Estimated by a model fitted to DFT

1. zircon-type HfSiO4, In_Hf-H_i pair: ML-HSE06 (remark: shallow levels aren't counted) ε(0/-2) referenced to the valence band edge 5.26 eV
2. fluorite CaF2, Sr occupying one Ca site immediately neighbouring one Na atom in place of a host Ca atom: ML-HSE06 (remark: shallow levels aren't counted) E(0/-1) − E_VBM 1.37 eV
3. monoclinic HfO2, Cu_Hf substitution next to interstitial oxygen: surrogate HSE06 (remark: shallow levels aren't counted) +1/0 level, VBM-referenced 1.05 eV
4. 4H-SiC [P63mc], Al atom occupying a Si site next to a Te_C substitution: ML-HSE06 (remark: shallow levels aren't counted) transition level above valence band (+1/-1) 2.86 eV
5. zinc-blende AlAs, Ge_Al-Ti_Al pair: surrogate HSE06 (remark: shallow levels aren't counted) transition level above valence band (+1/0) 1.61 eV
6. zircon-type ZrSiO4, substitutional In on the Zr sublattice next to an extra, interstitial F atom: estimated HSE06 (remark: shallow levels aren't counted) -1/-2 charge-state transition energy above the VBM 2.04 eV
7. alpha-Al2O3 [R-3c], Mn_Al-Y_Al pair: ML-estimated HSE06 (remark: shallow levels aren't counted) +2/+1 thermodynamic level (from VBM) 0.81 eV
8. bulk 2H-WSe2, B_W-Nb_W pair: ML-predicted HSE06 (remark: shallow levels aren't counted) transition level above valence band (-1/-2) 0.68 eV
9. β-Si3N4, H_i-Si_i pair: ML-predicted HSE06 (remark: shallow levels aren't counted) energy of the 0/-1 transition above the valence band top 4.17 eV
10. zinc-blende GaAs, P_Ga substitutional defect in the first coordination shell of an extra Cr atom between lattice sites: ML-predicted HSE06 (remark: shallow levels aren't counted) +2/+1 thermodynamic level (from VBM) 0.48 eV
11. wurtzite GaN, nearest-neighbor pair of interstitial cobalt and beryllium on the gallium site: estimated HSE06 (remark: shallow levels aren't counted) thermodynamic charge transition level (+2/+1) from the valence band 0.64 eV
12. bulk hexagonal BN, Hf occupying one B site adjacent to Al on the B sublattice: surrogate HSE06 (remark: shallow levels aren't counted) E(+1/0) − E_VBM 3.69 eV
13. orthorhombic Si2N2O, substitutional Mn on the Si sublattice next to Zn substituting for Si: ML-HSE06 (remark: shallow levels aren't counted) 0/-1 level, VBM-referenced 1.31 eV
14. silicon, K_i defect immediately neighbouring Sb occupying one Si site: ML-HSE06 (remark: shallow levels aren't counted) +2/0 charge-state transition energy above the VBM 1.03 eV
15. β-Ga2O3, substitutional Si on the Ga site immediately neighbouring the Fe_Ga substitutional defect: ML-estimated HSE06 (remark: shallow levels aren't counted) energy of the +1/0 transition above the valence band top 3.34 eV
16. zinc-blende GaP, Si-on-Ga substitution in the first coordination shell of one Se atom in place of a host P atom: ML-HSE06 (remark: shallow levels aren't counted) ε(+2/0) − E_V 2.01 eV
17. zinc-blende InP, single Al atom replacing In directly beside interstitial Be: estimated HSE06 (remark: shallow levels aren't counted) thermodynamic +2/0 level above the valence band 1.31 eV
18. quartz (SiO2) [P3221], Sb_Si-Sc_Si pair: ML-HSE06 (remark: shallow levels aren't counted) ε(0/-2) − E_V 5.58 eV
19. wurtzite ZnO, S-on-O substitution and one Sr atom in place of a host Zn atom on neighbouring sites: estimated HSE06 (remark: shallow levels aren't counted) transition level for +2/0 relative to the VBM 0.39 eV
20. diamond (C), complex of a missing C atom and a Mn_i interstitial: surrogate HSE06 (remark: shallow levels aren't counted) -1/-2 charge-state transition energy above the VBM 5.05 eV
21. Hf0.5Zr0.5O2 in hafnia's polar orthorhombic form, with Hf and Zr in alternate (001) planes, substitutional Cd on the Hf site directly beside the C_Hf substitutional defect: surrogate HSE06 (remark: shallow levels aren't counted) transition level for -2/-4 relative to the VBM 4.62 eV
22. hexagonal La2O3 [P-3m1], Ge_La-N_O complex: ML-estimated HSE06 (remark: shallow levels aren't counted) thermodynamic +3/0 level above the valence band 2.08 eV
23. germanium, S_Ge-Li_i pair: ML-predicted HSE06 (remark: shallow levels aren't counted) position of the +1/-1 level above the VBM 0.73 eV
24. α-SnO [P4/nmm], V_O defect with a single C atom replacing O as its nearest neighbour: ML-estimated HSE06 (remark: shallow levels aren't counted) +4/0 thermodynamic level (from VBM) 0.27 eV
25. 2H-MoS2 [P63/mmc], nearest-neighbor pair of a Sr atom occupying a Mo site and Mg at a Mo site: ML-predicted HSE06 (remark: shallow levels aren't counted) E(-2/-3) − E_VBM 1.16 eV
26. rhombohedral LaAlO3 [R-3c], Ti on Al's site next to a vacancy of Al: surrogate HSE06 (remark: shallow levels aren't counted) transition level above valence band (+1/-2) 0.97 eV
27. bixbyite Y2O3, S_O-Zn_Y pair: ML-predicted HSE06 (remark: shallow levels aren't counted) ε(+5/+3) referenced to the valence band edge 0.44 eV
28. quartz-type GeO2, C substituting for O paired with Y in place of one Ge atom: ML-estimated HSE06 (remark: shallow levels aren't counted) transition level above valence band (+4/+3) 0.65 eV
29. rutile TiO2, substitutional Hf on the Ti sublattice next to O in place of one Ti atom: ML-predicted HSE06 (remark: shallow levels aren't counted) transition level above valence band (0/-1) 2.6 eV
30. cubic In2O3, complex of an extra O atom between lattice sites and the In monovacancy at nearest-neighbour separation: ML-HSE06 (remark: shallow levels aren't counted) transition level above valence band (0/-1) 2.04 eV
31. cuprite Cu2O, C substituting for Cu next to a Cu vacancy: estimated HSE06 (remark: shallow levels aren't counted) transition level above valence band (0/-1) 1.77 eV
32. wurtzite AlN, Na interstitial paired with Hf occupying one Al site at nearest-neighbour distance: surrogate HSE06 (remark: shallow levels aren't counted) transition level above valence band (+1/0) 4.56 eV